Estimates for ideal, clean interfaces

Compound & Method & Work of interfacial separation [J/m²] \\
\hline
tetragonal Zr$_2$Ni(101)/cubic neodymium monoselenide (100) stack & ML-r2SCAN+rVV10 & 1.91 \\